Surrogate-model predictions

| crystal | method | remark | W_sep [J m-2] |
|---|---|---|---|
| A15 W(100)/LaRu2(100) stack | surrogate r²SCAN+rVV10 | - | 4.6 |
| Pm-3m Ti3InN(110) on Fd-3m ZnAl2O4(110) | surrogate r²SCAN+rVV10 | this method failed a lab check: work of separation | 3.02 |
| Hf3Al3C5(0001)/TiTc(111) stack | surrogate r²SCAN+rVV10 | - | 3.66 |
| Fe(110) coating on rock salt-type NaF(110) | surrogate r²SCAN+rVV10 | this method failed a lab check: a work of adhesion's change between two substrates | 0.81 |
| Pnnm NiSb2(010) on Fd-3m C(111) | surrogate r²SCAN+rVV10 | this method failed a lab check: work of separation | 2.46 |
| Mo3Te4(10-11)/TiO2(110) [P42/mnm] stack | surrogate r²SCAN+rVV10 | this method failed a lab check: work of separation | 0.27 |
| PdCoO2(0001)/La10Si8O3(10-10) stack | surrogate r²SCAN+rVV10 | - | 4.14 |
| P63/mcm Zr5Al3C(0001) on Fm-3m Fe3Si(111) | surrogate r²SCAN+rVV10 | - | 3.83 |
| V3B4(001)/Na3AgO2(110) stack | surrogate r²SCAN+rVV10 | this method failed a lab check: work of separation | 1.73 |
| Dy(10-10)/Li(100) stack | surrogate r²SCAN+rVV10 | - | 1.29 |
| Pt(110)/Bi12GeO20(110) stack | surrogate r²SCAN+rVV10 | this method failed a lab check: work of separation | 1.51 |
| MgAu(110)/LaZn5(11-21) stack | surrogate r²SCAN+rVV10 | - | 1.97 |
| Fe(110) on Ta-ended Ta2AlC(0001) (211 MAX structure) | surrogate r²SCAN+rVV10 | this method has passed no lab check, and failed one on pairs that react | 5.1 |
| TiGa3(112)/TaGe2(10-11) stack | surrogate r²SCAN+rVV10 | - | 2.35 |
| Fd-3m TiW(100) [bcc (100)] on Im-3m Ir3Ge7(110) | surrogate r²SCAN+rVV10 | - | 3.81 |
| LaRh2(100)/Hf5Ge3(10-10) stack | surrogate r²SCAN+rVV10 | - | 3.76 |
| TiSi2(010) [Fddd]/LiI(111) stack | surrogate r²SCAN+rVV10 | this method failed a lab check: work of separation | 0.46 |
| Fd-3m LiZn(111) on Fd-3m Pd13Te3(111) | surrogate r²SCAN+rVV10 | - | 3.11 |
| AgMg(110) on SiO2(111) (α-cristobalite structure) | surrogate r²SCAN+rVV10 | this method failed a lab check: a work of adhesion's change between two substrates | 0.94 |
| Cmcm TaB(010) on Fm-3m Co2MnGa(110) | surrogate r²SCAN+rVV10 | - | 4.97 |
| R-3m KYS2(10-14) on P4mm PbTiO3(100) | surrogate r²SCAN+rVV10 | - | 1.71 |
| Hf(10-11)/Hf3AlN(001) stack | surrogate r²SCAN+rVV10 | - | 4.42 |
| BaHI(001)/CaF2(111) stack | surrogate r²SCAN+rVV10 | - | 0.18 |
| PtIn2(111)/Cd(10-11) stack | surrogate r²SCAN+rVV10 | - | 1.42 |